Estimates, from a fitted model

Columns: ML-estimated Debye characteristic temperature [kelvins]; ML-estimated bulk modulus [GPa]; ML-estimated shear modulus μ [GPa]; ML-estimated total thermal conductivity [W/(cm K)]
Na0.81Ca0.19Cu3Ru4O12 (Im-3) = 530, 225, 83, 0.064
Rb2Sb7 = 140, 16.0, 8.8, 0.010
Li0.88Sr0.12Ni3As = 330, 122, 51, 0.14
MnO7SbSr3 = 440, 129, 69, 0.019
AgBaSb2 = 220, 44.0, 24.6, 0.064
AgGeY = 340, 93, 56, 0.024
BiI0.9F0.1 = 100, 19.2, 7.7, 0.0051
AgCu9MgO20Os4 = 360, 149, 46.2, 0.030
ZrCo4C4 = 580, 243, 113, 0.10
BiMgOSe = 230, 66, 29.8, 0.022
AlCu2Ta = 300, 159, 64, 0.30
Zr5Ge2.49Ru0.51 = 320, 124, 74, 0.08
CdTeY = 210, 54, 28.2, 0.14
Fe2Co2Pt = 340, 181, 71, 0.66
Sn0.88Te0.8Pb0.2Se0.12 = 180, 38.8, 19.5, 0.008
Ir0.03Pt0.97 = 230, 289, 64, 0.52
Mn0.43Mg1.72Ir5B2 = 320, 251, 101, 0.15
GePTe = 220, 28.5, 19.0, 0.030
FePtSiV = 300, 220, 61, 0.063
Bi4S7Sn = 200, 41.8, 21.9, 0.0077
Zr2Ag0.1Pb0.9C = 320, 135, 71, 0.21
Cu20La3P6 = 320, 113, 52, 0.21
As2O6Sr = 490, 114, 61, 0.073
GePd2Zr (Pnma, orthorhombic) = 250, 147, 44.7, 0.075